ML-r2SCAN meta-GGA predicts that La3MgZn5In3CoPd6 [#164] has an optical reflectivity R at 550 nm of 59.4 %.
ML-r2SCAN meta-GGA predicts that Ca2Mg2Au2N [#1] has an optical reflectivity R at 550 nm of 46.0 %.
ML-r2SCAN meta-GGA predicts that Sc3PtAu2 [#63] has an optical reflectivity R at 550 nm of 44.8 %.
ML-r2SCAN+rVV10 predicts that LaYSnAs [#111] has an optical reflectivity R at 550 nm of 35.1 %.
ML-r2SCAN meta-GGA gives TiRuIrGa [#216] an optical reflectivity R at 550 nm of 55.7 %.
ML-r2SCAN meta-GGA gives BaAu2GaSn [#129] an optical reflectivity R at 550 nm of 62.6 %.
ML-r2SCAN meta-GGA gives Ir6Ga2B [#81] an optical reflectivity R at 550 nm of 57.8 %.
ML-r2SCAN meta-GGA gives AlCoNi2Ru4 [#123] an optical reflectivity R at 550 nm of 68.7 %.
ML-r2SCAN meta-GGA gives La2Y2ZrCo3At [Ima2] an optical reflectivity R at 550 nm of 52.0 %.
ML-r2SCAN meta-GGA gives Be7PbSn8As16 [#82] an optical reflectivity R at 550 nm of 39.8 %.
ML-r2SCAN meta-GGA gives Zn5Ag4Sn [#87] an optical reflectivity R at 550 nm of 77.6 %.
ML-r2SCAN meta-GGA gives Mg5Pd10Si16 [#216] an optical reflectivity R at 550 nm of 51.9 %.
ML-r2SCAN meta-GGA predicts that Sr2FeGe3 [#69] has an optical reflectivity R at 550 nm of 41.9 %.
ML-r2SCAN meta-GGA predicts that Y2RuGa6 [#164] has an optical reflectivity R at 550 nm of 54.5 %.
ML-r2SCAN meta-GGA predicts that CaPtNb5 [#123] has an optical reflectivity R at 550 nm of 58.8 %.
ML-r2SCAN meta-GGA predicts that Mg8Sn3 [#10] has an optical reflectivity R at 550 nm of 71.6 %.
ML-r2SCAN meta-GGA gives Sr6ScBeIn10 [#186] an optical reflectivity R at 550 nm of 59.2 %.
ML-r2SCAN meta-GGA gives Au8InAl2 [#47] an optical reflectivity R at 550 nm of 72.9 %.
ML-r2SCAN meta-GGA gives YAg8Ga4 [#139] an optical reflectivity R at 550 nm of 67.6 %.
ML-r2SCAN meta-GGA predicts that Lu2Nb3Si4 [#14] has an optical reflectivity R at 550 nm of 47.9 %.
ML-r2SCAN meta-GGA gives LaCo2SnAs [#129] an optical reflectivity R at 550 nm of 44.7 %.
ML-r2SCAN meta-GGA gives YAu2Ge2 [#139] an optical reflectivity R at 550 nm of 51.7 %.
ML-r2SCAN meta-GGA gives Sr8Ga6CoPd [#128] an optical reflectivity R at 550 nm of 55.4 %.
ML-r2SCAN+rVV10 gives CsHf2Zr2N5 [#166] an optical reflectivity R at 550 nm of 15.8 %.